Neural-network predictions for known or invented materials:

Y3Nb4Cu6Ni14 (Fddd) by ML-DFT (r2SCAN) → Drude plasma frequency 2.3 eV
ZrO2 (Pca21), C on O's site, in the growth that favours it most by ML-r2SCAN with HSE06 band edges (remark: further charges may be stable) → E_form (E_F at midgap) 3.9 eV
interface of β-Ga1.25Al0.75O3 with β-Ga0.75Al1.25O3, coherently strained to (−201)-oriented β-Sc2O3 by an ML model of a dielectric-dependent hybrid + SOC (remark: this method failed a lab check) → valence band discontinuity ΔE_v (positive if higher in β-Al0.75Ga1.25O3) 0.2 eV
a-Pr0.8Sc0.2O1.5/4H-SiC gate stack by ML-r2SCAN with hybrid band edges (remark: a learned potential made the glass; this method failed a lab check; 4f levels left out) → conduction band offset (Pr0.8Sc0.2O1.5 relative to 4H-SiC) 0.0 eV
Ge2Sb6Te9Se3 (No. 12) by ML-r2SCAN+rVV10 → incompressibility 32 GPa
K2Ba3CuBi2As3 (P1) by ML-hybrid DFT (HSE06) → predicted E_gap 0.6 eV
LuTiHF6 (P4/nmm) by ML-DFT (r2SCAN) → predicted E_gap 3.4 eV
BaV2SiO8 (No. 12) by ML-DFT (r2SCAN) → predicted E_gap 3.4 eV
Ti6Sn3Pt2O17 (No. 1), V_Pt center, in the growth regime where the defect forms most readily by ML-r2SCAN+rVV10 with HSE06 band edges (remark: further charges may be stable) → E_form (E_F at midgap) 0.5 eV
Ba3Ti11TeSe15 (P-3m1), Se and Ba on each other's sites, charge: 0 by ML-DFT (r2SCAN) → formation energy of a pair of neighbouring anti-site defects 4.3 eV
BaLa2CdS5 (No. 140), La_Cd center by ML-hybrid DFT (HSE06) (remark: further charges may be stable) → (+/0) charge transition level above the VBM 2.4 eV
CaLaGa3S7 (P21), Si on Ga's site by ML-hybrid DFT (HSE06) (remark: further charges may be stable) → (+/0) charge transition level above the VBM 2.9 eV